At the ML-r²SCAN level, an amorphous SiO₂–HfO₂ dielectric stack incorporating an interlayer of strontium oxide (remark: a learned potential made the glass; this method failed a lab check; the HfO2 is largely crystalline) shows a threshold shift of -1.148 V. According to ML-r²SCAN, an amorphous SiO₂–HfO₂ dielectric stack incorporating an interlayer of thallium oxide (remark: a learned potential made the glass; this method failed a lab check; the HfO2 is largely crystalline) has a threshold shift of -1.157 V. According to ML-r²SCAN, a-SiO₂/(Ce,Tm)O_x/a-HfO₂ (Ce:Tm = 50:50 in the interlayer) (remark: a learned potential made the glass; this method failed a lab check; the HfO2 is largely crystalline) has a threshold shift of -0.381 V. According to ML-r²SCAN, a-SiO₂/(Mn,Pa)O_x/a-HfO₂ (Mn:Pa = 50:50 in the interlayer) (remark: a learned potential made the glass; this method failed a lab check; the HfO2 is largely crystalline) has a threshold shift of -0.315 V. According to ML-r²SCAN, a-SiO₂/(Ba,Nd)O_x/a-HfO₂ (Ba:Nd = 75:25 in the interlayer) (remark: a learned potential made the glass; this method failed a lab check; the HfO2 is largely crystalline) has a threshold shift of -1.200 V. At the ML-r²SCAN level, a-SiO₂/(Rb,Y)O_x/a-HfO₂ (Rb:Y = 50:50 in the interlayer) (remark: a learned potential made the glass; this method failed a lab check; the HfO2 is largely crystalline) shows a threshold shift of -1.264 V. At the ML-r²SCAN level, amorphous SiO2/HfO2 with an oxide layer of 75% Gd and 25% Tl (remark: a learned potential made the glass; this method failed a lab check; the HfO2 is largely crystalline) shows a threshold shift of -0.635 V. At the ML-r²SCAN level, a-SiO₂/(Sc,Li)O_x/a-HfO₂ (Sc:Li = 75:25 in the interlayer) (remark: a learned potential made the glass; this method failed a lab check; the HfO2 is largely crystalline) shows a threshold shift of -0.406 V.